Estimated by a model fitted to DFT

estimated r²SCAN+rVV10 gives Fm-3m AgBr(100) on I-42m Cu2CdSnS4(001) a work of separation per unit area of 0.5 J/m².

estimated r²SCAN+rVV10 gives Fm-3m KI(110) on I41/a SrZnF4(101) a work of separation per unit area of 0.54 J/m².